Machine-learning estimates, not calculations

bcc Li(100) grown on cubic LuMg(111); surrogate r2SCAN+rVV10; ideal work of separation (W_sep): 1.47 J m-2